Rough figures, taken from calculations and perturbed at random

{"compound": "ZnS", "space_group": "F-43m", "system": "Sn migration by the interstitial mechanism, zinc-blende, charge 0", "method": "approximate r2SCAN", "remark": "The lowest form's or the saddle's largest moves, in the smaller cell and then in HSE06, add up to over 0.8 Å, so HSE06's value is less sure", "energy barrier for diffusion (excluding formation) (in all three dimensions) [eV]": 0.71}
{"compound": "ZnSe", "system": "+3 state of Mo(i), zinc-blende, unpaired electrons: 3", "method": "approximate HSE06", "migration energy (in all three dimensions) [eV]": 2.01}
{"compound": "BeO", "space_group": "P63mc", "system": "Cu interstitial in the 0 charge state, wurtzite, unpaired electrons: 1", "method": "approximate r2SCAN", "migration barrier (within the (0 0 1) plane) [eV]": 0.92}
{"compound": "4H-SiC", "system": "B substituting Si and migrating via a Si vacancy carrying total charge -2, unpaired electrons: 3", "method": "approximate HSE06", "kinetic barrier to long-range diffusion (within the (0 0 1) plane) [eV]": 4}
{"compound": "In2O3", "system": "+2 state of Zn on interstitial sites, bixbyite", "method": "approximate HSE06", "energy barrier for diffusion (excluding formation) (in all three dimensions) [eV]": 0.97}
{"compound": "Hf0.5Zr0.5O2 in hafnia's polar orthorhombic form, with Hf and Zr in alternate (001) planes", "system": "interstitial In atoms in charge state +1", "method": "approximate r2SCAN", "hopping barrier for long-range diffusion (along [1 0 0]) [eV]": 1.66}
{"compound": "YOF", "space_group": "R-3m", "system": "migration of interstitial Si, rhombohedral, charge +4", "method": "approximate r2SCAN", "remark": "In r2SCAN a form with the displaced host atom further from the guest, or the host further rearranged, lies up to 0.3 eV below the lowest compact form; In r2SCAN the search met a form with two or more host atoms on other elements' sites, 2.6 eV under the path's top; The r2SCAN search in 96 sites also met a path whose top is at only about 1.6 eV; The lowest form's or the saddle's largest moves, in the smaller cell and then in HSE06, add up to over 0.8 Å, so HSE06's value is less sure", "energy barrier for diffusion (excluding formation) (within the (0 0 1) plane) [eV]": 2.69}
{"compound": "CdTe", "space_group": "F-43m", "system": "F atom at an interstitial site, q = -1, zinc-blende", "method": "approximate HSE06", "migration barrier (in all three dimensions) [eV]": 0.76}
{"compound": "bulk 2H-MoS2", "system": "diffusing Ga interstitials with charge +1", "method": "approximate HSE06", "remark": "r2SCAN's barrier changed by -0.12 eV from the smaller supercell to the larger, so it may not be converged in the cell's size", "migration barrier (within the (0 0 1) plane) [eV]": 1.5}
{"compound": "NiSi2", "space_group": "Fm-3m", "system": "vacancy-assisted Al on Ni sites (with V_Ni), fluorite-type", "method": "approximate r2SCAN", "remark": "In r2SCAN the search met a form with two or more host atoms on other elements' sites, 3.2 eV under the path's top", "migration barrier (in all three dimensions) [eV]": 3.93}
{"compound": "Si2N2O", "space_group": "Cmc21", "system": "migration of interstitial Cu, orthorhombic, charge 0, unpaired electrons: 1", "method": "approximate HSE06", "migration barrier (along [0 0 1]) [eV]": 0.76}
{"compound": "wurtzite AlN", "system": "interstitial Cr atoms with charge +3, unpaired electrons: 3", "method": "approximate HSE06", "rate-limiting migration barrier (within the (0 0 1) plane) [eV]": 2.68}